Properties predicted by machine learning for materials that may not exist (not simulated directly).

Sr$_2$Gd$_6$Sn$_3$I$_{10}$ (#8) by ML-hybrid DFT (HSE06) => predicted least direct gap with spin-orbit coupling 0.42 eV
Ca9Sb4Se3O28 (R-3) by ML-DFT (r2SCAN) => r2SCAN gap without the coupling 2.52 eV
Y2Pd4GaAl3 (P-4m2) by ML-DFT (r2SCAN) => elastic constant (C66) 25.4 GPa
MoC(10-10) [P-6m2]/YGe(001) [Cmcm] junction by ML-r²SCAN+rVV10 => contact potential 2.13 eV
Zr$_3$NbN$_3$F$_8$ (#63), at 300 K by ML-DFT (r2SCAN) => median speed (heat carriers) 3.24 km/s
Tl$_3$FeTi$_4$O$_{14}$ (#166) by ML-r²SCAN+U shifted to the HSE06 gap => refractive index at 589 nm 2.61
La5InSe8 (C2) by ML-r²SCAN + spin-orbit coupling => valence spin splitting 0.22 meV
GaSiCN (P3m1) by ML-hybrid DFT (HSE06) => predicted band gap with spin-orbit coupling 4.03 eV
Ag2WO4 (I-42m) by ML-r²SCAN + spin-orbit coupling => r2SCAN gap with the coupling 1.78 eV
Ca$_3$MgNi$_8$ (#160) by ML-DFT (r2SCAN) => permittivity at 633 nm (ε1) -8.3
Sr$_2$GaInS$_5$ (#36) by ML-DFT (r2SCAN) => gap slope with pressure 3 meV/GPa
Li2MgPaF8 (I-4m2) by ML-DFT (r2SCAN) => formation energy with spin-orbit coupling -3.68 eV/atom
Hf(0001) coating on Y$_2$SiO$_5$(−111) by ML-r²SCAN+rVV10 (remark: this method failed a lab check) => contact angle 101 degrees
Zr3Fe3Zn4 (I-43d) by ML-DFT (r2SCAN) => isochoric specific heat at 298 K 0.334 J/(g K)
NaGaSi$_2$O$_6$ (#2) by ML-r²SCAN+U => electron density of states mass 0.44 m_e
ordered Mg$_{0.5}$Hg$_{0.5}$CoSe$_2$ (#121) by ML-r²SCAN+rVV10 and r²SCAN => size of hydrostatic d 0.00 pC/N